# Machine-learning estimates for materials that may not exist

Calculations on Cu(111) on a Mo-terminated MoC(0001) substrate with ML-r2SCAN+rVV10 (remark: this method failed a lab check) yield a work of separation of 3.99 J/m².
Calculations on cubic TiAuGa (space group F-43m, No. 216) with ML-r²SCAN yield an electronic permittivity of 22.8.
Calculations on the SrCaSi(100) (Pnma)/HfZrO4(001) (P-1) [baddeleyite (001)] heterojunction with ML-r2SCAN+rVV10 with HSE06 band edges yield a valence offset (film less substrate) of 4.40 eV.
Calculations on tetragonal YRu2Si2 (space group I4/mmm, No. 139) with ML-r²SCAN (remark: without LO-TO splitting) yield a top optical phonon of 414 cm-1.
Calculations on hexagonal Nb5FeMo2Rh2 (space group P6_3/mmc, No. 194) with ML-PBEsol with spin–orbit coupling yield a phonon-limited resistivity at 300 K of 93 μΩ cm.
Calculations on a-Ta0.8Sn0.2O1.6 on a GaN substrate with ML-r2SCAN with hybrid band edges (remark: a learned potential made the glass; this method failed a lab check) yield an electron barrier of 1.03 eV.
With ML-HSE06 with spin–orbit coupling, we obtain for the InAs1−xPx (x = 0.375)/InxGa1−xP (x = 0.375) heterojunction on a (110) GaAs substrate (remark: this method failed a lab check) an electron barrier from the first layer into the second of 0.60 eV.
Calculations on Cl on Se's site in Cu3TaSe4 (space group P-43m) with an ML model of the study of a defect (r2SCAN, against HSE06's band edges) (remark: further charges may be stable) yield a defect's formation energy in mid-gap, under the growth that favours it of 1.42 eV.
With ML-HSE06, we obtain for Li2SrGeSe4 (space group I-42m) (remark: without LO-TO splitting) a top optical phonon of 340 cm-1.
With ML-r2SCAN+rVV10 with HSE06 band edges, we obtain for MoSi2(001) (I4/mmm) deposited on Ca3AsN(100) (Pnma) (remark: this method failed a lab check) an electron barrier of 1.62 eV.
Calculations on triclinic Rb2FeSi3O9 (space group P1, No. 1) with ML-r2SCAN+U yield a shear modulus of 30.0 GPa.
Calculations on amorphous Fe79Co17B4 with ML-r²SCAN (remark: a learned potential made the glass) yield a density of 7.76 g/cm³.
With ML-r²SCAN, we obtain for the PtZn/CdS(10-10) metal-semiconductor junction an interface energy of 0.97 J/m².
Calculations on orthorhombic Lu2ZrO5 (space group Cmcm, No. 63) with ML-r²SCAN yield a static permittivity of 12.0.
With ML-r²SCAN, we obtain for Rb2Au3Sb4 (space group C2/m) a shear modulus of 12.4 GPa.
With ML-r²SCAN, we obtain for ScW2B4 (space group P-3m1) a bulk modulus of 279 GPa.